Ca24Ni7MnO32 [Pm-3m] / ML-r²SCAN+U / formation energy per atom -2.73 eV per atom
NaMg2AlSe4 [I-42m], Mg vacancy / ML-DFT-HSE06 (remark: further charges may be stable) / ε(0/-) − Ev 1.27 eV
InAsSe [Pm] / ML-r²SCAN+rVV10 / effective hole mass 0.63 m_0
Al4GeSe3O [P1], temperature: 300 / ML-r²SCAN+rVV10 / κL (avg., isotopically pure, 300 K, r2SCAN-BTE) 11.4 W m-1 K-1